Machine-learning estimates, not calculations

Within ML-r²SCAN+rVV10, the rutile-structured ZnF₂(100)/Ir(001) interface (remark: this method has passed no lab check, and failed one on pairs that react) is found to have a work of separation of 0.9 J/m². Pa3̄ PdAs₂(111) grown on Fm3̄m Rh(100) was studied in ML-r²SCAN+rVV10, where its work of separation equals 3.9 J/m². Pm3̄n Mo₃Ge(111) grown on Fm3̄m LaH₂(111) was studied in ML-r²SCAN+rVV10, where its work of separation equals 2.7 J/m². the rutile-structured OsO₂(110)/La(001) interface was studied in ML-r²SCAN+rVV10 (remark: this method has passed no lab check, and failed one on pairs that react), where its work of separation equals 4.6 J/m². Within ML-r²SCAN+rVV10, Fm-3m NdTe(100) on I4/mcm W5Si3(100) is found to have a work of separation of 1.9 J/m². Within ML-r²SCAN+rVV10, I222 Ag₂BaSnS₄(010) grown on F4̄3m AlP(111)B is found to have a work of separation of 1.5 J/m². Within ML-r²SCAN+rVV10, P-6m2 WN(0001) on P4/mmm NbIr(100) is found to have a work of separation of 6 J/m². Within ML-r²SCAN+rVV10, Fm3̄m Rh(111) grown on Pnma YCrO₃(110) (remark: this method failed a lab check: work of separation) is found to have a work of separation of 1.6 J/m². Pm3̄m MgAg(111) grown on R3̄m Ba₃Nb₂O₈(0001) was studied in ML-r²SCAN+rVV10 (remark: this method failed a lab check: work of separation), where its work of separation equals 0.4 J/m². R3m ZrCl2(0001) on P-6m2 InSe(0001) was studied in ML-r²SCAN+rVV10, where its work of separation equals 0.2 J/m². Fm3̄m YB₁₂(100) grown on Pm3̄m TiTc(111) was studied in ML-r²SCAN+rVV10, where its work of separation equals 5.1 J/m². Within ML-r²SCAN+rVV10, P6₃/mmc BaAgSb(101̄0) grown on C2/c LaNbO₄(110) is found to have a work of separation of 0.8 J/m².